Surrogate-model predictions

- cubic Xe(100)/hexagonal AlN(10-10) interface: surrogate r2SCAN+rVV10 work of separation 0.23 J/m²
- face-centered cubic Rh(110)/cubic LaRh2(110) interface: surrogate r2SCAN+rVV10 work of separation 4.72 J/m²
- hexagonal NiAs(10-11)/hexagonal YCuO2(10-10) interface: surrogate r2SCAN+rVV10 (remark: this method failed a lab check: work of separation) work of separation 1.12 J/m²
- I4/mmm Ba2PbO4(001) on F-43m BeS(100): surrogate r2SCAN+rVV10 work of separation 1.69 J/m²
- P4/mmm NbIr(110) on R32 Ni3S2(10-11): surrogate r2SCAN+rVV10 work of separation 3.38 J/m²
- A15 Nb3Te(100)/cubic HfO2(110) interface: surrogate r2SCAN+rVV10 (remark: this method failed a lab check: work of separation) work of separation 2.55 J/m²
- F-43m SiC(110) on Pm-3m BaZrO3(100): surrogate r2SCAN+rVV10 work of separation 2.47 J/m²
- P6322 Ni3N(0001) on Pm-3m TiIr3(111): surrogate r2SCAN+rVV10 work of separation 5.32 J/m²
- hexagonal Ta3AlC2(0001)/orthorhombic AlGaN2(010) [wurtzite (10-10)] interface: surrogate r2SCAN+rVV10 (remark: this method failed a lab check: work of separation) work of separation 4.02 J/m²
- cubic Na2Se(111)/rhombohedral LiTaO3(11-20) interface: surrogate r2SCAN+rVV10 work of separation 0.48 J/m²
- Fm-3m TiC(100) on P42/nmc HfO2(001): surrogate r2SCAN+rVV10 (remark: this method failed a lab check: work of separation) work of separation 1.89 J/m²
- Cmcm ScGe2(021) on Pnma SrHfO3(001): surrogate r2SCAN+rVV10 (remark: this method failed a lab check: work of separation) work of separation 1.12 J/m²
- Pm-3m SrMg(100) on Pca21 PtGeSe(010): surrogate r2SCAN+rVV10 (remark: this method failed a lab check: work of separation) work of separation 2.04 J/m²
- monoclinic ScTaO4(11-1)/tetragonal BaTe2(112) interface: surrogate r2SCAN+rVV10 work of separation 0.96 J/m²
- tetragonal TaO2(101)/tetragonal Ba3SiO5(110) interface: surrogate r2SCAN+rVV10 (remark: this method failed a lab check: work of separation) work of separation 2.44 J/m²
- face-centered cubic Rh(100)/rhombohedral KTbS2(10-14) interface: surrogate r2SCAN+rVV10 (remark: this method failed a lab check: work of separation) work of separation 1.86 J/m²
- Cmcm Y3Ge4(001) on P4/mmm TiAlN2(001) [rock salt (100)]: surrogate r2SCAN+rVV10 work of separation 1.47 J/m²
- tetragonal W2B(211)/cubic MgAu(110) interface: surrogate r2SCAN+rVV10 work of separation 2.84 J/m²
- tetragonal NbP(001)/tetragonal BaS3(100) interface: surrogate r2SCAN+rVV10 (remark: this method failed a lab check: work of separation) work of separation 3.14 J/m²
- Sr(001) on TiSi2(111) (C49 structure): surrogate r2SCAN+rVV10 (remark: this method has passed no lab check, and failed one on pairs that react) work of separation 1.69 J/m²
- Fm-3m Au(100) on F-43m VFeSb(100): surrogate r2SCAN+rVV10 (remark: this method failed a lab check: work of separation) work of separation 2.67 J/m²
- P4/nmm CaHCl(001) on Fm-3m K2Pt(111): surrogate r2SCAN+rVV10 work of separation 0.2 J/m²
- orthorhombic HfSi2(010)/orthorhombic FeB(210) interface: surrogate r2SCAN+rVV10 work of separation 3.66 J/m²
- cubic ZrRu(111)/orthorhombic CuTe(001) interface: surrogate r2SCAN+rVV10 work of separation 2.27 J/m²